Rough figures, taken from calculations and perturbed at random

## rock-salt MgO, complex of Ti at a Mg site and the O vacancy
approximate HSE06 results
transition level below conduction band (+3/+2): 4.09 eV

## bixbyite In2O3 (space group Ia-3), Mg_In substitutional defect immediately neighbouring one Zn atom in place of a host In atom
approximate HSE06 results
remark: the host may rearrange around Mg_In–Zn_In(+1)
transition level below conduction band (+1/0): 1.81 eV

## monoclinic HfO2, Ti on the Hf sublattice in the first coordination shell of Si occupying one Hf site
approximate HSE06 results
charge transition level (0/-1) below the conduction band minimum: 1.61 eV